Machine-learning estimates, not calculations

| crystal | space group | case | theory | result |
|---|---|---|---|---|
| 4H-SiC | P6_3mc | substitutional platinum impurity at the carbon site next to a substitutional fluorine impurity at the carbon site | ML-predicted HSE06 hybrid DFT | association energy (n-type limit, EF = Ec, positive if bound) 1.99 eV |
| α-Al2O3 | R-3c | interstitial Cu next to interstitial Fe | ML-predicted HSE06 hybrid DFT | association energy (Cu_i^3+ + Fe_i^3+ → (Cu_i-Fe_i)^6+, positive if bound) -2.28 eV |
| diamond-cubic Ge | - | fluorine interstitial defect next to substitutional silver | estimated HSE06 hybrid DFT | association energy (Ag_Ge^- + F_i^- → (Ag_Ge-F_i)^2-, positive if bound) 0.3 eV |
| 2H-AlN | - | manganese interstitial defect next to a substitutional tin impurity at the aluminum site | surrogate HSE06 hybrid DFT | association energy (Sn_Al^+ + Mn_i^2+ → (Sn_Al-Mn_i)^3+, positive if bound) -1.15 eV |
| rutile TiO2 | P42/mnm | Zn on Ti's site next to a vacancy of O | surrogate HSE06 hybrid DFT | association energy (Zn_Ti^2- + V_O^2+ → (Zn_Ti-V_O)^0, positive if bound) 0.53 eV |
| wurtzite ZnO | - | hydrogen interstitial defect next to a chromium interstitial defect | ML-HSE06 hybrid DFT | association energy (Cr_i^3+ + H_i^+ → (Cr_i-H_i)^4+, positive if bound) -1.21 eV |
| baddeleyite-type HfO2 | - | substitutional sodium impurity at the hafnium site next to a substitutional carbon impurity at the oxygen site | surrogate HSE06 hybrid DFT | association energy (C_O^3+ + Na_Hf^3- → (C_O-Na_Hf)^0, positive if bound) 3.27 eV |
| β-Ga2O3 | - | substitutional calcium impurity at the gallium site next to a substitutional arsenic impurity at the gallium site | ML-HSE06 hybrid DFT | association energy (As_Ga^2+ + Ca_Ga^- → (As_Ga-Ca_Ga)^+, positive if bound) 1.06 eV |
| zinc-blende GaAs | F-43m | nickel interstitial defect next to arsenic on the gallium site | ML-estimated HSE06 hybrid DFT | association energy (n-type limit, EF = Ec, positive if bound) 0.51 eV |
| 2H-WS2 | P6_3/mmc | vanadium interstitial defect next to a substitutional antimony impurity at the tungsten site | estimated HSE06 hybrid DFT | association energy (EF = Ev + Eg/2, positive if bound) 0.98 eV |
| cubic diamond (C) | - | hydrogen interstitial defect next to an iron interstitial defect | surrogate HSE06 hybrid DFT | association energy (Fe_i^+ + H_i^0 → (Fe_i-H_i)^+, positive if bound) 1.93 eV |
| wurtzite GaN | - | chlorine interstitial defect next to a substitutional aluminum impurity at the gallium site | ML-estimated HSE06 hybrid DFT | association energy (Al_Ga^0 + Cl_i^+ → (Al_Ga-Cl_i)^+, positive if bound) 0.26 eV |